Rb2Tl3PuO6 (C2/m, no. 12) by ML-r2SCAN+U -> hole mass 1.29 m_e
Al2SiO5 (R32, no. 155) by ML-DFT (r2SCAN) -> hole mass 3.9 m_e
La2RaF8 (C2/m, no. 12) by ML-DFT (r2SCAN) -> hole mass 5.8 m_e
Cs10Ca5Mg2Cd3F30 (C2/c, no. 15) by ML-DFT (r2SCAN) -> hole mass 17.7 m_e